Rough figures, taken from calculations and perturbed at random

With approximate HSE06, we obtain for a vacant oxygen site beside an oxygen vacancy in polar orthorhombic HfO2 a binding energy of the +4 complex of 0.13 eV. With approximate HSE06, we obtain for the 1NN complex of the W_Hf substitutional defect with one H atom in an interstitial position in HfZrO4 (Pc) (an ordered alloy) a ε(+1/0) referenced to the valence band edge of 3.64 eV. Calculations on La_Al with a neighbouring V_Al [-3] in θ-Al2O3 with approximate r2SCAN (remark: The r2SCAN search in the smaller supercell gave a path whose top lies 0.3 eV above this path's highest saddle in that same cell) yield a migration enthalpy (along [0 1 0]) of 2.89 eV.